Surrogate-model predictions

{"formula": "dimolybdenum carbide (101)/nickel(001) interface", "xc": "ML-r2SCAN+rVV10", "remark": "this method has passed no lab check, and failed one on pairs that react", "interfacial work of separation [J/m²]": 4.3}
{"formula": "Pmn21 WTe2(001) on Pm-3m MgAg(111)", "xc": "ML-r2SCAN+rVV10", "interfacial work of separation [J/m²]": 0.8}